The following values are all machine-learning estimates of the named functional's results, rather than calculations or measurements. Some random noise has been added.

We report the estimated r2SCAN relaxed work of separation (cost per unit area of detaching the film, with the impurity on the more favourable face) for a layer of Pd(001) on a substrate of HfO2(-111) (baddeleyite structure) with 2.3 atoms of F per square nanometre sandwiched between them (remark: not checked against measurements) as 0.90 J/m2.
According to estimated HSE06, the neutral binding energy (referenced to the two isolated neutral defects, positive if pairing is favoured) for Ni substituting for Hf directly beside a single Ru interstitial in polar orthorhombic HfO2 equals about 6.8 eV.
Result for the nearest-neighbour pair of the Zr-on-Si substitution and Ni at a site normally held by Si in Si (Fd-3m) (remark: all defects neutral), estimated HSE06 level, pair binding energy: 2.2 eV.
Evaluating the association energy (energy released on pairing, with all species neutral) for a pair of adjacent defects in Si2N2O comprising a single Zn atom replacing Si and a single C atom replacing Si with estimated HSE06 gives 1.6 eV.
The estimated HSE06 value of the defect-pair binding energy (all species neutral, positive for attraction) for the Zn_i defect and the O vacancy in adjacent positions in the orthorhombic Si2N2O lattice is about 2.4 eV.
